# Values estimated by a neural network (not simulated directly)

Calculations on Y3AgSnSe7 (space group P2) with ML-r²SCAN+rVV10 shifted to the HSE06 gap yield a c-axis refractive index at 589 nm of 3.18. Calculations on BaF6Mn (space group No. 148) with ML-r²SCAN+U shifted to the HSE06 gap yield a c-axis refractive index at 589 nm of 1.69. Calculations on Ge4K4O17U3 (space group No. 8) with ML-r²SCAN+U shifted to the HSE06 gap yield a c-axis refractive index at 589 nm of 1.82. Calculations on Ba18LuZr3FeNO25 (space group Pca21) with ML-r²SCAN shifted to the HSE06 gap yield a c-axis refractive index at 589 nm of 2.05. With ML-r²SCAN+rVV10 shifted to the HSE06 gap, we obtain for Be2Ga2Sb8Se7 (space group No. 15) a c-axis refractive index at 589 nm of 4.01. Calculations on BaO8ThV2 (space group No. 119) with ML-r²SCAN shifted to the HSE06 gap yield a c-axis refractive index at 589 nm of 2.12. With ML-r²SCAN shifted to the HSE06 gap, we obtain for NaTa5O13 (space group Pbcm) a c-axis refractive index at 589 nm of 2.18. Calculations on CePo3S8 (space group I4/mmm) with ML-r²SCAN shifted to the HSE06 gap yield a c-axis refractive index at 589 nm of 4.30. Calculations on CrYSe3 (space group Pnma) with ML-r²SCAN+rVV10 shifted to the HSE06 gap yield a c-axis refractive index at 589 nm of 3.73. Calculations on NaO6TeU (space group No. 163) with ML-r²SCAN shifted to the HSE06 gap yield a c-axis refractive index at 589 nm of 1.76. Calculations on Ba2MgSe5Sn (space group No. 36) with ML-r²SCAN+rVV10 shifted to the HSE06 gap yield a c-axis refractive index at 589 nm of 2.72. Calculations on Cd2Ga2HgSe4Te2 (space group No. 166) with ML-r²SCAN+rVV10 shifted to the HSE06 gap yield a c-axis refractive index at 589 nm of 3.24. Calculations on Ca3H9La (space group No. 156) with ML-r²SCAN shifted to the HSE06 gap yield a c-axis refractive index at 589 nm of 2.28. With ML-r²SCAN+rVV10 shifted to the HSE06 gap, we obtain for Br4PbSi2 (space group No. 65) a c-axis refractive index at 589 nm of 2.62. Calculations on Cs2Ti2Sn2O7 (space group P-3m1) with ML-r²SCAN shifted to the HSE06 gap yield a c-axis refractive index at 589 nm of 1.94. With ML-r²SCAN shifted to the HSE06 gap + spin-orbit coupling, we obtain for AtEuO2Sb (space group No. 63) a c-axis refractive index at 589 nm of 2.48.